# Estimates from a network trained on simulations for possibly hypothetical materials (not simulated directly)

Crystal, Symmetry, Method, WF [eV]
MgPd8In2(111) surface, "C2/m, No. 12", ML-r2SCAN meta-GGA, 4.4
Fe2MnAl(301) surface, "I4/mmm, No. 139", ML-r2SCAN meta-GGA, 4.6
La3Al11(001) surface, "Immm, No. 71", ML-r2SCAN meta-GGA, 3.7
V3Cr2Co(112) surface, "P4/mmm, No. 123", ML-r2SCAN meta-GGA, 4.2